Estimates, from a fitted model

For each compound: ML-estimated static relative permittivity; ML-estimated compression modulus [GPa]; ML-estimated Young's modulus [GPa]
PrTlO3: 23, 136, 126
Ni1 O8 Sb2 Sn1: 12, 191, 244
Bi1 O6 Sb1 Ti1 (Pbcn): 46, 131, 169
SnSe₀.₉₈Te₀.₀₂ (Pnma): 35, 32.7, 44.9
Gd1 Te3 Y1: 20, 49.0, 60
Ca2 Mg1 Mo1 S6: 12, 48.3, 59
Dy2Ti2Mo7S28: 12, 29.9, 39.9
Ga2 Mn3 O12 Si3: 12, 172, 206